Machine-learning estimates, not calculations

* crystalline InGaZnO4, with Ga and Zn ordered in rows, Fe on Ga's site next to Re on Zn's site: ML-estimated HSE06 (remark: shallow levels aren't counted) +1/0 ionization level above the VBM 2.84 eV
* Hf0.5Zr0.5O2 in hafnia's polar orthorhombic form, with Hf and Zr in alternate (001) planes, nearest-neighbor pair of the oxygen vacancy and a K_Zr substitution: estimated HSE06 (remark: shallow levels aren't counted) transition level for +1/-1 relative to the VBM 1.39 eV
* monoclinic HfO2, interstitial Cu next to interstitial O: estimated HSE06 (remark: shallow levels aren't counted) ε(+2/0) above the valence band maximum 1.87 eV
* beta-Si3N4 (P63/m), complex of Br on the N site and a Hf_Si substitution: surrogate HSE06 (remark: shallow levels aren't counted) thermodynamic charge transition level (+2/+1) from the valence band 2.99 eV
* wurtzite GaN, fluorine substituting for nitrogen next to tungsten at a gallium site: estimated HSE06 (remark: shallow levels aren't counted) location of ε(+3/+2) above the valence band edge 1.57 eV
* 3C-SiC, Mn on C's site next to interstitial Ni: estimated HSE06 (remark: shallow levels aren't counted) thermodynamic +2/+1 level above the valence band 0.56 eV
* silicon, 1NN complex of interstitial Co with an extra F atom between lattice sites: ML-HSE06 (remark: shallow levels aren't counted) +2/0 thermodynamic level (from VBM) 0.26 eV
* α-Al2O3, single Fe interstitial paired with C on the Al sublattice at nearest-neighbour distance: estimated HSE06 (remark: shallow levels aren't counted) transition level for 0/-1 relative to the VBM 5.08 eV
* β-Ga2O3, Sn on the Ga site beside P replacing a Ga atom: ML-HSE06 (remark: shallow levels aren't counted) location of ε(+3/+1) above the valence band edge 3.27 eV
* cubic Y₂O₃ (Ia3̄, #206), substitutional lanthanum impurity at the yttrium site paired with interstitial vanadium: ML-estimated HSE06 (remark: shallow levels aren't counted) trap level E_t − E_v (+2/+1) 3.34 eV
* diamond (C), nearest-neighbour configuration of the In_C substitutional defect and the Mg_C substitutional defect: ML-HSE06 (remark: shallow levels aren't counted) (0/-1) level measured from the valence band maximum 2.18 eV
* zinc-blende GaAs, nearest-neighbor pair of a vacancy on the gallium site and substitutional selenium on the arsenic sublattice: ML-estimated HSE06 (remark: shallow levels aren't counted) ε(-1/-2) − E_V 0.45 eV
* zinc-blende ZnTe, Cl on the Te sublattice adjacent to the W_Zn substitutional defect: ML-estimated HSE06 (remark: shallow levels aren't counted) +2/+1 ionization level above the VBM 0.43 eV
* In0.5Ga0.5As, with In and Ga in alternate (001) planes (the real alloy is mostly random), vacant indium site beside boron at an indium site: surrogate HSE06 (remark: shallow levels aren't counted) transition level for -1/-2 relative to the VBM 0.43 eV
* low quartz (SiO2), Sn on Si's site next to Te on O's site: ML-HSE06 (remark: shallow levels aren't counted) ε(+2/+1) referenced to the valence band edge 1.22 eV